Estimates, from a fitted model

For each compound: ML-estimated ion-clamped dielectric constant; ML-estimated heat conductivity [W/(m K)]; ML-estimated volume per atom [Å³]; ML-estimated bulk modulus [GPa]
Nd3Y4Co3As3O9 = 7.5 2.3 15.6 109
Ba2Mg2Al12O22 = 2.7 3.4 12.7 115
BiHSe = 12 1.7 21 28.9
Ni0.19Fe0.8976Cu1.9074O4 = 9 4.0 10.4 160
Ba4TeAs2 = 8 0.68 38 30.6
Cu2Zn0.34Mg0.66SnS4 = 6.8 2.3 20 69
NdLiO2 = 4.0 2.5 12.9 108
CrGaP2 = 13 9 17.4 85
GdMnCoAsO3 = 7.1 2.8 14.1 98
Be3Se2S = 5.4 41 16.2 94
Ga0.72In0.28P = 9 18 22 82
AlVO4 = 3.8 4.4 11.5 120
FeCa3As2.6 = 10 2.0 24 53
CuZr0.3Ti0.7S3 = 12 1.1 18.8 56
SiV4Se8 = 12 1.4 20 72
PrCd3As3 = 15 1.8 25 56